Properties predicted by machine learning for possibly hypothetical materials:

ML-r2SCAN+rVV10 run on ordered Cs0.375Na0.125K0.5Br [P222] finished: formation energy = -1.97 eV per atom
ML-r2SCAN meta-GGA run on Ti2Al2BC3 [R-3m], interchange of one Al atom and one Ti atom, charge: 0 finished: energy to exchange two nearby atoms = 1.61 eV
ML-r2SCAN meta-GGA run on lanthanum cobalt germanide (LaCo3Ge) [I4mm] finished: plasma frequency = 2.43 eV
ML-r2SCAN+rVV10 run on I4/mmm Th2N2Te (102) deposited on P4mm BaTiO3 (100) (remark: this method failed a lab check) finished: work of separation = 1.91 J/m²
ML-r2SCAN meta-GGA run on lithium manganese nitride (LiMn4N4) [I4/m] finished: shear modulus = 66 GPa
ML-r2SCAN with HSE06 band edges run on diamond (001) covered by ScZn12 (remark: this method failed a lab check) finished: electron barrier = 4.55 eV
an ML model of a dielectric-dependent hybrid + spin-orbit coupling run on β-Al0.5In0.5GaO3/β-(In0.125Ga0.875)2O3 heterojunction grown on β-Ga2O3(001) (remark: this method failed a lab check) finished: electron barrier from the first layer into the second = -0.12 eV
ML-HSE06 hybrid DFT run on GeSiO3 [C2/m], F dopant on an O site (F_O) (remark: further charges may be stable) finished: transition level above valence band (0/-1) = 2.98 eV
ML-r2SCAN meta-GGA run on ScMnCu6Ag4 intermetallic [P-1] finished: predicted band gap = 0.00 eV
ML-HSE06 + spin-orbit coupling run on AlGaN (18.75% Al)/ZnO heterojunction grown on GaN(0001) (remark: this method failed a lab check) finished: hole barrier from the first layer into the second = -0.23 eV
ML-r2SCAN meta-GGA run on potassium gold arsenide (K2AuAs) [Cmcm], (010)-oriented surface finished: surface energy = 0.27 J/m²
ML-r2SCAN meta-GGA run on TiIrSc intermetallic [P-3m1], (10-10)-oriented surface finished: work function = 3.24 eV
ML-HSE06 hybrid DFT run on NbC2H6SeCl5 [Cmc2_1] finished: predicted band gap = 2.73 eV
ML-r2SCAN meta-GGA run on Cs3SiF6 [R3] finished: hole mass = 14.3 m_e
ML-r2SCAN+rVV10 with HSE06 band edges run on CaZrO3 (001) with a V (110) overlayer finished: electron barrier = 0.91 eV
ML-r2SCAN meta-GGA run on K2BaP4O12 [I-4] finished: predicted band gap = 6.43 eV
an ML model of the study of a defect (r2SCAN, against HSE06's band edges) run on Cu2GeTeS2 [Imm2, No. 44], substitutional Nd on the Cu site (remark: further charges may be stable) finished: defect's formation energy in mid-gap, under the growth that favours it = 2.74 eV
ML-r2SCAN meta-GGA run on PtSi15C16 (010) [Cm] finished: surface energy = 2.52 J/m²
ML-r2SCAN meta-GGA run on CoSn5Ge2Ru2 [Cmmm] finished: predicted band gap = 0.00 eV
ML-r2SCAN meta-GGA run on Mg8AuGa2 [Immm] finished: bulk modulus = 51.6 GPa
ML-r2SCAN meta-GGA run on potassium osmium oxide (K6OsO6) [R-3] finished: electron effective mass = 12.8 electron masses
ML-r2SCAN+rVV10 with HSE06 band edges run on P4_2/mbc PdSe (110)/R-3c Ga2O3 (01-12) finished: valence offset (film less substrate) = 2.06 eV
ML-HSE06 hybrid DFT run on double perovskite Ba2TmNbO6, Zn dopant on a Nb site (Zn_Nb) (remark: further charges may be stable; 4f levels left out) finished: transition level above valence band (0/-1) = 0.72 eV
ML-r2SCAN+rVV10 run on rubidium sodium lead chloride (RbNaPbCl6) [P312] finished: electron effective mass = 1.61 electron masses